Estimates, from a fitted model

For each compound: ML-estimated bandgap [electron volts]; ML-estimated thermal conductivity [W/m·K]; ML-estimated compression modulus [GPa]; ML-estimated Debye temperature [K]; ML-estimated highest optical phonon frequency [cm-1]
FeAg2SbS4, 1.29 0.79 51 214 340
Fe1.88Pb0.12O3, 2.10 7.2 190 531 670
Co0.969Fe2.4Ni0.6S6, 0.22 3.2 80 377 390
LaTiCrO4, 0.72 3.1 140 480 680
Cu2Sn0.24Si0.76S3, 1.91 1.4 80 332 550
BaLi2S4Si, 4.22 1.9 45 315 560
YAl0.94Ga0.06TeO6, 4.95 6.0 160 550 770
VI0.05Cl4.95 (C2/c, monoclinic), 1.81 1.2 10 165 510
CdSbSe3, 1.42 0.68 34 175 230
SnTe10As6, 0.55 0.8 36 186 190
Cs2Hg2.25Zn0.75Te4, 1.73 0.30 19 118 200
Zn4As2I3, 2.33 1.5 32 186 240
Ca2V2FeHO9, 1.85 2.3 100 465 1400
Ti0.8Cu2Si0.2Te3, 0.60 1.8 40 199 330
FeI1.8Br0.2, 4.18 1.1 18 135 230
Na7TaAs4, 1.23 1.4 26 234 300
AgGaS1Se1, 2.20 0.8 58 221 350
Fe3SbO5, 1.64 3.6 140 447 690
AlAsSe, 1.79 4.3 35 253 410
BeGaSbTe2P2, 0.85 3.1 45 265 550
AgGaS8Si3, 3.28 1.1 33 275 640
Sn3Ga3Ag5In6Se22, 1.48 0.70 34 185 270
HgCaGeSe4, 2.25 0.60 38 186 310
TiSO (Pmmn, orthorhombic), 1.14 5.4 58 397 610
Be0.09Cu0.91O, 1.69 4.6 130 348 730
Cs2Te0.85Se0.15, 3.20 0.65 11 105 98
CsIn0.5Ga0.5S3 (P21/c, monoclinic), 2.70 0.70 19 174 460
Rb0.18K0.82AsSe2 (Cc, monoclinic), 1.82 0.78 15 154 280
DyNaSe2, 3.04 2.6 41 245 190
Ba3Co2O6, 1.04 1.7 100 303 620
Sr0.8Ca1.2CrO4, 0.80 3.0 130 507 690
Mg0.8Zn0.2O, 6.04 10 160 787 570